Estimated by a model fitted to DFT

* I4/mcm CoSn2(110) on Fm-3m NbC(100): estimated r²SCAN+rVV10 work of separation 1.14 J m⁻²